Formula	Symmetry	Case	Method	Remark	Result
Nb3Sn2C2	R-3m, #166	-	ML-r²SCAN	-	bulk modulus 140 GPa
La(HCO2)3	R3m, #160	-	ML-r2SCAN shifted to the HSE06 gap	-	birefringence at 589 nm 0.0167
Sr3Sn4Bi	I4/mcm, #140	-	ML-r²SCAN	-	density of states at the Fermi energy including spin-orbit interaction 0.532 per eV per atom
Ti3Au2Al2	C2/m, #12	-	ML-r²SCAN	-	interband contribution to ε_2 at 2 eV 22.1
BaLaGaO4	P21/m, #11	-	ML-r²SCAN	-	estimated volume deformation potential of the band gap a_V -3.85 eV
Y3VSi3	C2/m	-	ML-r²SCAN	-	elastic modulus 163 GPa
AlHfNiCu	F-43m	-	ML-r²SCAN	-	interband contribution to ε_2 at 1.25 eV 31.7
ordered Pb3CuSe0.5S1.5	C2/m, #12	-	ML-r²SCAN	-	interband contribution to ε_2 at 1.5 eV 12.9
CsFeSeS	C2/m, #12	-	ML-r2SCAN+rVV10	-	net magnetization 0.000 μB per atom
AgGaSe2	P-4m2	at 300 K	ML-r2SCAN+rVV10	-	heat-capacity-weighted anharmonic linewidth-to-frequency ratio in percent 5.65
VPd2 on SiGe(001)	-	-	ML-r2SCAN with HSE06 band edges	this method failed a lab check	p-type Schottky barrier height 0.25 eV
La2O3	Ia-3, #206	-	ML-r²SCAN	-	mass per unit volume 5.91 g/cc
In0.1875Ga0.8125As0.5625P0.4375/GaAs0.75P0.25 on GaP(110)	-	-	ML-HSE06 with spin–orbit coupling	-	estimated band gap of GaAs0.75P0.25 1.43 eV
SrMg9Zn47Ir3	I41/amd, #141	-	ML-r²SCAN	-	CIELAB lightness L* 87.6
Cd3SeTe2	Fdd2	at 300 K	ML-r2SCAN+rVV10	-	lattice thermal conductivity κ_l in the c direction 2.52 W/m-K
Sr3Ga2O6	R-3m, #166	-	ML-r2SCAN+rVV10	-	crystal binding energy relative to isolated atoms 5.31 eV per atom
Sc2Y3Si	R-3m, #166	-	ML-r²SCAN	-	density of states at the Fermi level 0.75 per eV per atom
Ir5Ga	Cmmm	-	ML-r²SCAN	-	mean imaginary dielectric constant ε₂ due to interband transitions at wavelengths of 800 to 2500 nm 71.0
NbCrMnAl	F-43m, #216	-	ML-r²SCAN	-	λ at the reflectance dip 528 nm
Sr5B4TeO14	P4/mnc, #128	-	ML-HSE	-	estimated minimum direct band gap with spin-orbit coupling 4.93 eV
Y6ScSe5	C2/m, #12	-	ML-r2SCAN+rVV10	-	speed of sound (transverse waves) 2.63 km s⁻¹
ErRh2CuB	P4/mmm, #123	-	ML-r²SCAN	-	B/G 2.74
SrCrF5	C2/c, #15	-	ML-HSE	-	electronic dipole polarizability 7.0 Å³ per formula unit